compound	method	remark	result
R-3m SmSI(0001) deposited on C2/c SrGeO3(10-1)	ML-r2SCAN+rVV10 with HSE06 band edges	4f levels left out	valence-band edge of SmSI above that of SrGeO3 1.56 eV
P4bm Ba2TiSi2O8(110) deposited on P42/mnm ZnF2(110)	ML-r2SCAN+rVV10 with HSE06 band edges	-	valence-band edge of Ba2TiSi2O8 above that of ZnF2 1.32 eV